Approximate values: calculated results with some random noise added.

In this work, the valence band offset (bottom layer relative to the top layer) for a Mo₀.₇₅W₀.₂₅S₂/molybdenum ditelluride van der Waals heterostructure (remark: this method failed a lab check: barrier for holes) at the approximate r2SCAN+rVV10 with HSE06 band edges level is about 1.7 eV.
Question: For an a-Mg₀.₆P₀.₄O₁.₆/ML tungsten disulfide stack (remark: a learned potential made the glass; this method failed its lab check), what is the ΔE_c (insulator relative to the semiconductor) in approximate r2SCAN with hybrid band edges? Answer: about 3.0 eV.
For reference, the approximate r2SCAN+rVV10 with HSE06 band edges valence band offset (film relative to the substrate) for indium(I) iodide (010) [Cmcm] grown on 4H silicon carbide (101̄0) is about 1.2 eV.
The migration energy for two-dimensional diffusion in the (0 0 1) plane that approximate r2SCAN assigns to vacancy-mediated S diffusion on the O sublattice in wurtzite OZn (2+ charge state) is 1.7 eV.
For a system consisting of a Mo₀.₂₅W₀.₇₅Te₂/gallium selenide van der Waals heterostructure (remark: this method failed a lab check: barrier for holes), the approximate r2SCAN+rVV10 with HSE06 band edges valence band offset (bottom layer relative to the top layer) is about -1.74 eV.
In the case of a ZrIr₂/gallium nitride (0001) Schottky junction (remark: this method failed its lab check), the electron barrier height from approximate r2SCAN with HSE06 band edges is about 1.1 eV.
Result for the InAlSb (In content 56.25%)/InGaSb (In content 12.5%) heterojunction (substrate: AlSb(001)), approximate HSE06+SOC level, valence band offset (first layer relative to the second layer): about 0.1 eV.
Within the approximate r2SCAN approximation, the energy at the N site in bulk GaN relative to the main interface site for the AlN/GaN(0001) heterojunction with an interfacial O_N defect (sheet concentration of 2.85×10¹⁴ atoms/cm²) takes the value -0.21 eV.
